# Machine-learning estimates for real and hypothetical materials (not calculations)

With ML-r2SCAN, we obtain for Ca2NiB2 (C2/m) an interband contribution to ε_2 at 0.5 eV of 41.1.

With ML-r2SCAN, we obtain for Zr3TaNb3Cu6Si13 (P3) a shear-wave speed c_s of 4.05 km s⁻¹.

With ML-r2SCAN, we obtain for Sr2MoRuN6 (Fm-3m) a lateral contraction ratio ν of 0.272.

Calculations on B-terminated MgB2(10−14) covered by Bi(0001) with ML-r2SCAN+rVV10 yield a metal–substrate distance of 1.40 Å.

With ML-r2SCAN+U and HSE06, we obtain for Pu2S(PS4)2 (Cmce) an electronic part of the polarisability (α_el) of 46.7 Å³ per formula unit.

With ML-r2SCAN+rVV10 with HSE06 band edges, we obtain for a film of rhombohedral SrSn2As2(0001) on L-Mg2NF(001) (remark: this method failed a lab check) a p-SBH of 1.69 eV.

With ML-r2SCAN, we obtain for LaCo2 (P6/mmm) a L* of 80.5.

Calculations on LaMg4Sc2In (Pnma) with ML-r2SCAN yield a vibrational Helmholtz free energy at 50 K of 28.9 meV/atom.

With ML-r2SCAN, we obtain for Mg3Ir2In3 (P-62m) a ħω of the lowest plasmon of 12.7 eV.

With ML-r2SCAN, we obtain for PaCuSn (F-43m) an atomic volume of 22.5 Å³/atom.

Calculations on a film of 3C-Ag(100) on α-B6O(10-11), lattice match 2 with ML-r2SCAN+rVV10 with HSE06 band edges (remark: this method failed a lab check) yield a p-SBH of 1.24 eV.

Calculations on CuZnSc3 (Cmcm) with ML-r2SCAN yield a σ_abs/V for a small spherical nanoparticle in water at λ = 400–700 nm of 21.8 μm²/μm³.

With ML-r2SCAN+rVV10, we obtain for a-Ta23Se44Te33 (remark: a learned potential made the glass) a mean nearest-neighbour bond distance of 2.581 Å.

With ML-r2SCAN, we obtain for Y6Pt13Ga4 (Im-3m) an interband contribution to ε_2 at 2 eV of 18.0.

With ML-r2SCAN+rVV10, we obtain for BaSe2 (I4/mcm) (evaluated at temperature T = 300 K) an anharmonic phonon linewidth as a percentage of phonon frequency (weighted by heat capacity) of 2.66.

With ML-r2SCAN, we obtain for Y2NiZn3 (Pmm2) an incompressibility K of 76 GPa.